Estimates, from a fitted model

Take the ML-estimated stiffness coefficient C13 of NbB1.6Si0.4 to be 160 GPa.